# Predictions of a model fitted to DFT

LiBi₂O₃F (space group P2₁/m, monoclinic) | ML-r2SCAN+rVV10 | first moment of the normalized phonon density of states 276 cm⁻¹
BaFeAgBi₄Pt (space group R3m, rhombohedral) | ML-r2SCAN+rVV10 | ν 0.360
NbPt₆Zn₅ (space group Cmmm, orthorhombic) | ML-r2SCAN meta-GGA | interband part of Im ε(ω) at a photon energy of 2 eV 24.9
HfMg₄Fe₅ (space group P4/mmm, tetragonal) | ML-r2SCAN meta-GGA | reflectance at a wavelength of 633 nm 58.9 %
Cu₄Mo₅O₁₇ (space group P-1, triclinic) | ML-HSE06 hybrid DFT | birefringence Δn 0.339
zinkosite (ZnSO₄) | ML-r2SCAN shifted to the HSE06 gap | zero-frequency electronic refractive index 1.68
Zr₃Ir₄B₄ (space group Immm, orthorhombic) | ML-r2SCAN meta-GGA | reflectance at a wavelength of 550 nm 50.2 %
Ni₃Au₂Pd₄ (space group C2/m, monoclinic) | ML-r2SCAN meta-GGA | interband part of Im ε(ω) at a photon energy of 0.5 eV 91
MgCr3 (space group P4/mmm) | ML-r2SCAN meta-GGA | transverse speed of sound 3.84 km/s
La₃NTe (space group Pnma, orthorhombic) | ML-r2SCAN+rVV10 | density ρ 6.81 g/cc
MgIr₂Se₄ (space group Fd-3m, cubic), absolute temperature 300 K | ML-r2SCAN meta-GGA | lattice heat diffusivity 9.0 mm²/s
Ga2Al3N5 (space group Cmc21) | ML-r2SCAN meta-GGA | density ρ 4.43 g/cc
orthorhombic RuAs₂(010) covered by tetragonal Ir₃Si(101) | ML-r2SCAN+rVV10 with HSE06 band edges (remark: this method failed a lab check) | hole barrier height 0.96 eV
Cu₆RuIr (space group I4/mmm, tetragonal) | ML-r2SCAN meta-GGA | interband part of Im ε(ω) at a photon energy of 1.5 eV 33.4
Na₁₀Rh₂H₇ (space group P4/mmm, tetragonal) | ML-r2SCAN meta-GGA | magnetic moment 0.001 μB per atom
Co₂IrPt (space group P-6m2, hexagonal) | ML-r2SCAN meta-GGA | interband part of Im ε(ω) at a photon energy of 2 eV 36.4